Within ML-r²SCAN, Ag2PdAl6 (space group P-3m1) is found to have an ε2^inter(1.25 eV) of 22.8. MnNi₂Pt₄Ta (space group #139) was studied in ML-r²SCAN, where its ε2^inter(1.25 eV) equals 34.5. Within ML-r²SCAN, Ag₃CuO₁₀Pd₃S (space group #160) is found to have an ε2^inter(1.25 eV) of 5.84. AuLaScSr (space group #216) was studied in ML-r²SCAN, where its ε2^inter(1.25 eV) equals 25.3. Mg₅PtY₆ (space group #227) was studied in ML-r²SCAN, where its ε2^inter(1.25 eV) equals 22.9. Within ML-r²SCAN, BeFe₅ (space group #65) is found to have an ε2^inter(1.25 eV) of 23.9. ordered ScGa₀.₅Al₀.₅ (space group #51) was studied in ML-r²SCAN, where its ε2^inter(1.25 eV) equals 34.0. Al₄CuGa₃Sr₂ (space group #115) was studied in ML-r²SCAN, where its ε2^inter(1.25 eV) equals 18.3. Hf₂Ni₃Si₄ (space group #64) was studied in ML-r²SCAN, where its ε2^inter(1.25 eV) equals 25.2. AlCe₂Ni₂ (space group #71) was studied in ML-r²SCAN, where its ε2^inter(1.25 eV) equals 35.1. BaGaLa₃Mg₃Pt (space group #174) was studied in ML-r²SCAN, where its ε2^inter(1.25 eV) equals 29.4. SrMgAl3 (space group P42/mmc) was studied in ML-r²SCAN, where its ε2^inter(1.25 eV) equals 25.3. Within ML-r²SCAN, AgAu₃Ba₂Sb₂Sr (space group #44) is found to have an ε2^inter(1.25 eV) of 9.8. Within ML-r²SCAN, BaSnTe2P2Pd (space group P4/mmm) is found to have an ε2^inter(1.25 eV) of 14.3. TmNiGe2 (space group Cmcm) was studied in ML-r²SCAN, where its ε2^inter(1.25 eV) equals 19.9. Within ML-r²SCAN, AsGaO₆Sb (space group #131) is found to have an ε2^inter(1.25 eV) of 1.16. Ca3Pd2Ag4 (space group C2/m) was studied in ML-r²SCAN, where its ε2^inter(1.25 eV) equals 16.4. Within ML-r²SCAN, CaGe₂Ni (space group #63) is found to have an ε2^inter(1.25 eV) of 15.9. MgPd₂Ti₂ (space group #127) was studied in ML-r²SCAN, where its ε2^inter(1.25 eV) equals 34.9. Within ML-r²SCAN, LuPt₃ (space group #221) is found to have an ε2^inter(1.25 eV) of 16.5. Al₂C₃MoPt₂ (space group #156) was studied in ML-r²SCAN, where its ε2^inter(1.25 eV) equals 18.4. Within ML-r²SCAN, Cu₇NiSr₂ (space group #115) is found to have an ε2^inter(1.25 eV) of 24.4. Within ML-r²SCAN, Sr3Cu3Zn (space group Imm2) is found to have an ε2^inter(1.25 eV) of 22.2. Within ML-r²SCAN, CuIn₄Sc (space group #216) is found to have an ε2^inter(1.25 eV) of 49.9. In₃MnRh₄ (space group #229) was studied in ML-r²SCAN, where its ε2^inter(1.25 eV) equals 25.4. Ga₂La₂Si₃ (space group #63) was studied in ML-r²SCAN, where its ε2^inter(1.25 eV) equals 36.0. Al₅BaZr₄ (space group #123) was studied in ML-r²SCAN, where its ε2^inter(1.25 eV) equals 26.8. Within ML-r²SCAN, Au₂B₄Hf₃ (space group #164) is found to have an ε2^inter(1.25 eV) of 27.8. Within ML-r²SCAN, AgBiSc (space group #189) is found to have an ε2^inter(1.25 eV) of 20.3. Ca₂GeRu₂Si (space group #99) was studied in ML-r²SCAN, where its ε2^inter(1.25 eV) equals 23.5. In₂Mg₃Ni₂ (space group #166) was studied in ML-r²SCAN, where its ε2^inter(1.25 eV) equals 17.2. Hf₂MnV₃ (space group #166) was studied in ML-r²SCAN, where its ε2^inter(1.25 eV) equals 36.3.